Properties predicted by machine learning for known or invented materials.

With ML-r2SCAN, we obtain for a pair of Al_Ga and Ga_Al antisite defects in AlGaCaO4 (Imma) (charge: 0) an energy to exchange two nearby atoms of -0.33 eV.
Calculations on a pair of Mo_Hf and Hf_Mo antisite defects in Mo2HfSe8 (C2/m) (charge: 0) with ML-r²SCAN+rVV10 yield an energy to exchange two nearby atoms of 1.19 eV.
With ML-r2SCAN, we obtain for a pair of B_Ge and Ge_B antisite defects in Ba3Ge2B6O16 (P-1) (charge: 0) an energy to exchange two nearby atoms of 0.89 eV.
Calculations on a pair of Sr_Ta and Ta_Sr antisite defects in α-strontium metatantalate (charge: 0) with ML-r2SCAN yield an energy to exchange two nearby atoms of 5.57 eV.
Calculations on a pair of In_Zn and Zn_In antisite defects in InZn (P4/mmm) (charge: 0) with ML-r2SCAN yield an energy to exchange two nearby atoms of 0.24 eV.
With ML-r2SCAN, we obtain for a pair of Cs_Sn and Sn_Cs antisite defects in SnAuCs2 (I-42m) (charge: 0) an energy to exchange two nearby atoms of 1.59 eV.
Calculations on a pair of La_Ti and Ti_La antisite defects in TiCuLaSrO6 (Pmma) (charge: 0) with ML-r²SCAN+U yield an energy to exchange two nearby atoms of 3.83 eV.
With ML-r²SCAN+rVV10, we obtain for Cd and Mg on each other's sites in MgCdTe2 (Pmc21) (charge: 0) an energy to exchange two nearby atoms of 0.01 eV.